Formula & Space group & Functional & Remark & Result \\
\hline
Al1 Dy3 S6 & Cmc2₁, orthorhombic & ML-r2SCAN & without LO-TO splitting & highest-frequency Γ mode without LO–TO splitting 462 cm^-1 \\
Ba2 Sc2 Te5 & Cmc2₁, orthorhombic & ML-r2SCAN & - & effective mass of holes 0.58 m_e \\